Properties predicted by machine learning for possibly hypothetical materials (not first-principles results):

At the ML-HSE06 + spin-orbit coupling level, In0.1875Ga0.8125N/In0.0625Al0.1875Ga0.75N on GaN(0001) (remark: this method failed a lab check) shows a VBO (first layer relative to the second layer) of 0.3 eV.

According to ML-HSE06 + spin-orbit coupling, the junction between Al0.125In0.875P and Mg0.6875Hg0.3125Se, coherently strained to (110)-oriented InP (remark: this method failed a lab check) has a VBO (first layer relative to the second layer) of 0.5 eV.

At the ML-HSE06 + spin-orbit coupling level, the junction between In0.1875Al0.0625Ga0.75As and In0.125Ga0.875As0.125Sb0.875, coherently strained to (001)-oriented ZnSe (remark: this method failed a lab check) shows a VBO (first layer relative to the second layer) of -1.1 eV.

At the ML-HSE06 + spin-orbit coupling level, the junction between Ga0.9375In0.0625N and mercuric oxide, coherently strained to (0001)-oriented GaN (remark: this method failed a lab check) shows a VBO (first layer relative to the second layer) of -0.5 eV.

According to ML-HSE06 + spin-orbit coupling, the junction between gallium antimonide and In0.5Al0.5P0.3125Sb0.6875, coherently strained to (001)-oriented GaSb (remark: this method failed a lab check) has a VBO (first layer relative to the second layer) of 0.4 eV.

At the ML-HSE06 + spin-orbit coupling level, ZnS0.6875Te0.3125/Al0.375Ga0.625P on Zn0.625Cd0.375Se(001) (remark: this method failed a lab check) shows a VBO (first layer relative to the second layer) of -0.1 eV.

According to ML-HSE06 + spin-orbit coupling, the junction between Ga0.75In0.25As and GaSb0.1875As0.8125, coherently strained to (001)-oriented ZnSe0.375Te0.625 (remark: this method failed a lab check) has a VBO (first layer relative to the second layer) of -0.2 eV.

According to ML-HSE06 + spin-orbit coupling, the junction between Ga0.8125Al0.1875N and In0.1875Al0.5Ga0.3125N, coherently strained to (10−10)-oriented GaN (remark: this method failed a lab check) has a VBO (first layer relative to the second layer) of 0.0 eV.

At the ML-HSE06 + spin-orbit coupling level, the junction between In0.5Ga0.5As0.875Sb0.125 and GaSb0.5As0.5, coherently strained to (001)-oriented InAs0.25P0.75 (remark: this method failed a lab check) shows a VBO (first layer relative to the second layer) of -0.2 eV.

At the ML-HSE06 + spin-orbit coupling level, the junction between germanium and AlP0.0625As0.9375, coherently strained to (001)-oriented In0.25Ga0.75As (remark: this method failed a lab check) shows a VBO (first layer relative to the second layer) of 1.2 eV.

At the ML-HSE06 + spin-orbit coupling level, GaAs0.5625Sb0.4375/In0.75Ga0.25P on AlAs(001) (remark: this method failed a lab check) shows a VBO (first layer relative to the second layer) of 0.9 eV.

At the ML-HSE06 + spin-orbit coupling level, the junction between Al0.875In0.125Sb and gallium antimonide, coherently strained to (001)-oriented AlSb (remark: this method failed a lab check) shows a VBO (first layer relative to the second layer) of -0.4 eV.

At the ML-HSE06 + spin-orbit coupling level, the junction between AlSb0.5625As0.4375 and Ga0.3125In0.6875P, coherently strained to (110)-oriented InP (remark: this method failed a lab check) shows a VBO (first layer relative to the second layer) of 0.4 eV.

At the ML-HSE06 + spin-orbit coupling level, the junction between indium arsenide and In0.0625Al0.25Ga0.6875As, coherently strained to (001)-oriented AlP (remark: this method failed a lab check) shows a VBO (first layer relative to the second layer) of 0.5 eV.

According to ML-HSE06 + spin-orbit coupling, the junction between Cd0.5Zn0.5Se and InSb0.125P0.875, coherently strained to (110)-oriented InP (remark: this method failed a lab check) has a VBO (first layer relative to the second layer) of -0.8 eV.

According to ML-HSE06 + spin-orbit coupling, the junction between GaSb0.5625P0.4375 and indium arsenide, coherently strained to (001)-oriented Si0.25Ge0.75 (remark: this method failed a lab check) has a VBO (first layer relative to the second layer) of 0.2 eV.

At the ML-HSE06 + spin-orbit coupling level, the junction between cadmium sulfide and aluminum phosphide, coherently strained to (110)-oriented Zn0.1875Mg0.8125S (remark: this method failed a lab check) shows a VBO (first layer relative to the second layer) of -0.5 eV.

At the ML-HSE06 + spin-orbit coupling level, the junction between gallium arsenide and Ga0.625Al0.375As, coherently strained to (001)-oriented In0.125Al0.875As (remark: this method failed a lab check) shows a VBO (first layer relative to the second layer) of 0.2 eV.

At the ML-HSE06 + spin-orbit coupling level, the junction between Ge0.125Si0.875 and Ge0.71875Si0.28125, coherently strained to (110)-oriented Si0.96Ge0.04 (remark: this method failed a lab check) shows a VBO (first layer relative to the second layer) of -0.6 eV.

At the ML-HSE06 + spin-orbit coupling level, the junction between Hg0.0625Zn0.3125Mg0.625S and Al0.75In0.25As, coherently strained to (001)-oriented In0.375Al0.625As (remark: this method failed a lab check) shows a VBO (first layer relative to the second layer) of -1.5 eV.

At the ML-HSE06 + spin-orbit coupling level, the junction between Ga0.5In0.5As and GaP0.375As0.625, coherently strained to (001)-oriented GaAs (remark: this method failed a lab check) shows a VBO (first layer relative to the second layer) of 0.3 eV.

According to ML-HSE06 + spin-orbit coupling, the junction between GaSb0.3125As0.6875 and Al0.25Ga0.75As0.75Sb0.25, coherently strained to (110)-oriented GaAs (remark: this method failed a lab check) has a VBO (first layer relative to the second layer) of 0.2 eV.

At the ML-HSE06 + spin-orbit coupling level, In0.5625Al0.4375P/GaAs0.375P0.625 on GaAs(001) (remark: this method failed a lab check) shows a VBO (first layer relative to the second layer) of -0.5 eV.

According to ML-HSE06 + spin-orbit coupling, the junction between AlP0.375As0.625 and In0.125Al0.375Ga0.5P, coherently strained to (001)-oriented GaAs0.5625P0.4375 (remark: this method failed a lab check) has a VBO (first layer relative to the second layer) of 0.0 eV.